# Surrogate-model predictions

Th5N4H8 (C2/m), substitutional Nb on the Th site / ML-r²SCAN with HSE06 band edges (remark: further charges may be stable) / ε(0/−) − Ev 2.28 eV